These calculated values have been blurred a little, so none is exact.

Next is Hf on La's site next to Zr on La's site in hexagonal La2O3 (P-3m1) (remark: a level of Hf_La–Zr_La(-1) may be missing), where approximate PBE0 puts the double acceptor level (2−/1−) above Ev at about 5.3 eV.
Approximate DFT (r2SCAN) puts the donor level (0/1+) above Ev for a Ni–Se defect pair (Ni(i)–Se(Si)) in silicon-I at 0.71 eV.
In the case of W on Hf's site next to a vacancy of Hf in HfZrO4 (Pc, an ordered alloy) (remark: W_Hf–v_Hf(-5) may not be converged; some electrons of W_Hf–v_Hf(-7) may be the host's own; W_Hf–v_Hf(-7) may not be converged; W_Hf–v_Hf can rearrange into a lower defect; a level of W_Hf–v_Hf may be missing), the transition level (7−/5−) above Ev from approximate hybrid DFT (HSE06) is about 5.00 eV.
For a vacancy of Ga next to interstitial H in wurtzite GaN (P63mc), the donor level (0/1+) above Ev at the approximate DFT (r2SCAN) level of theory is 0.02 eV.
For reference, the approximate DFT (r2SCAN) double acceptor level (2−/1−) above Ev for a vacancy–Sr defect pair (VO–SrHf) in ordered Hf0.5Zr0.5O2 (Pc, no. 7, alloy in an ordered configuration) is 4.34 eV.
Within the approximate hybrid DFT (HSE06) approximation, the transition level (1−/1+) above Ev for an Y–Cl defect pair (YAl–ClO) in α-alumina (R-3c, no. 167) (remark: the host may rearrange around Cl_O–Y_Al(-1)) takes the value 7.54 eV.
Density functional theory with approximate PBE0 puts the double acceptor level (2−/1−) above Ev for O on N's site next to a vacancy of N in wurtzite AlN (P63mc) at 5.89 eV.
The approximate DFT (r2SCAN) double donor level (1+/2+) above Ev for Cl on O's site next to a vacancy of O in α-Al2O3 (R-3c) is about 3.06 eV.
Note that the approximate DFT (r2SCAN) double acceptor level (2−/1−) above Ev for N on O's site next to interstitial F in InGaZnO4 (P2/m, an ordered alloy) (remark: N_O–F_i can rearrange into a lower defect) is about 1.8 eV.
This section concerns a vacancy–B defect pair (VSi–BSi) in zinc-blende Si0.5Ge0.5 (alloy in an ordered configuration) (remark: B_Si–v_Si(-3) can rearrange into a lower defect; B_Si–v_Si can rearrange into a lower defect), whose triple acceptor level (3−/2−) above Ev in approximate DFT (r2SCAN) is about 0.6 eV.
